CaMnSbO7(0001) surface (P-3, No. 147), from the bulk band edges | ML-r²SCAN+U | ionization energy 8.2 eV
BeZrN2 (beryllium zirconium nitride) (C2, No. 5), (11-1)-oriented surface, from the bulk band edges | ML-DFT (r2SCAN) | ionization energy 4.6 eV
As2S6O21(01-1) surface (P-1, No. 2), from the bulk band edges | ML-hybrid DFT (HSE06) | ionization energy 9.9 eV
BeMgGe2As4 (I-4), (100) surface, from the bulk band edges | ML-DFT (r2SCAN) | ionization energy 5.0 eV
Na3PaSn2Se6 (sodium protactinium tin selenide) (C2/m, No. 12), (131)-oriented surface, from the bulk band edges | ML-DFT (r2SCAN) | ionization energy 4.6 eV
Lu2VO5 (lutetium vanadium oxide) (P2_1/m, No. 11), (10-1)-oriented surface, from the bulk band edges | ML-r²SCAN+U | ionization energy 4.9 eV
Fr4Cs2Sr3Yb3Sb6(116) surface (P-4m2, No. 115), from the bulk band edges | ML-r²SCAN+rVV10 | ionization energy 2.3 eV
In4SnSe2S6(31-1) surface (Cm, No. 8), from the bulk band edges | ML-hybrid DFT (HSE06) | ionization energy 6.6 eV
Ra2As4H6Pt3(20-3) surface (C2, No. 5), from the bulk band edges | ML-hybrid DFT (HSE06) | ionization energy 4.3 eV
RbYS4 (P4/nbm), (101) surface, from the bulk band edges | ML-DFT (r2SCAN) | ionization energy 4.0 eV
Ga3O3(VO4) (R3m), (11-20) surface, from the bulk band edges | ML-DFT (r2SCAN) | ionization energy 8.5 eV
Sm3Cd2In2S3F9(010) surface (Cmme, No. 67), from the bulk band edges | ML-hybrid DFT (HSE06) (remark: 4f levels left out) | ionization energy 5.3 eV
K2BaS2O8(0001) surface (R-3m, No. 166), from the bulk band edges | ML-hybrid DFT (HSE06) | ionization energy 6.0 eV
Ag2Sc2SnS6 (silver scandium tin sulfide) (C2/m, No. 12), (001)-oriented surface, from the bulk band edges | ML-hybrid DFT (HSE06) | ionization energy 5.0 eV
BaGe(PO4)2(001) surface (C2/m, No. 12), from the bulk band edges | ML-hybrid DFT (HSE06) | ionization energy 4.9 eV
CaLa2Se4 (calcium lanthanum selenide) (Pnma, No. 62), (021)-oriented surface, from the bulk band edges | ML-DFT (r2SCAN) | ionization energy 5.6 eV
Rb2Ge2I3Br3 (R3m), (11-20) surface, from the bulk band edges | ML-r²SCAN+rVV10 | ionization energy 4.9 eV
Sr3P2Se8(10-11) surface (P-3m1, No. 164), from the bulk band edges | ML-hybrid DFT (HSE06) | ionization energy 5.4 eV
PbLu2S4 (lead lutetium sulfide) (Pnma, No. 62), (100)-oriented surface, from the bulk band edges | ML-hybrid DFT (HSE06) | ionization energy 5.8 eV
Ba9Ca3Ga16O36 (barium calcium gallium oxide) (Cc, No. 9), (010)-oriented surface, from the bulk band edges | ML-DFT (r2SCAN) | ionization energy 5.7 eV
NiGeO3(10-14) surface (R-3, No. 148), from the bulk band edges | ML-hybrid DFT (HSE06) | ionization energy 8.5 eV
Ga2Te5 (digallium pentatelluride) (I4/m, No. 87), (110)-oriented surface, from the bulk band edges | ML-hybrid DFT (HSE06) | ionization energy 5.4 eV
K4Pa3NbO12 (Im-3m), (100) surface, from the bulk band edges | ML-hybrid DFT (HSE06) | ionization energy 5.0 eV
LuTa3Al2Sn3O18(010) surface (Cc, No. 9), from the bulk band edges | ML-hybrid DFT (HSE06) | ionization energy 8.6 eV
C11H17NO9Zn(01-1) surface (P1, No. 1), from the bulk band edges | ML-hybrid DFT (HSE06) | ionization energy 6.9 eV
Ca4P6N12Se(100) surface (I-43m, No. 217), from the bulk band edges | ML-DFT (r2SCAN) | ionization energy 5.4 eV
Rb2NaAl3F12 (rubidium sodium aluminum fluoride) (R-3m, No. 166), (0001)-oriented surface, from the bulk band edges | ML-hybrid DFT (HSE06) | ionization energy 8.3 eV
Ba2RuO2Se2(10-1) surface (C2/m, No. 12), from the bulk band edges | ML-hybrid DFT (HSE06) | ionization energy 4.5 eV
RbNa8Ga3P6 (rubidium sodium gallium phosphide) (Pnma, No. 62), (100)-oriented surface, from the bulk band edges | ML-hybrid DFT (HSE06) | ionization energy 3.0 eV
SrCuTeF (P4/nmm), (001) surface, from the bulk band edges | ML-hybrid DFT (HSE06) | ionization energy 4.9 eV
Ba2NBr(10-14) surface (R-3m, No. 166), from the bulk band edges | ML-hybrid DFT (HSE06) | ionization energy 3.1 eV
Pt3(AsO4)2(11-1) surface (P-1, No. 2), from the bulk band edges | ML-DFT (r2SCAN) | ionization energy 6.2 eV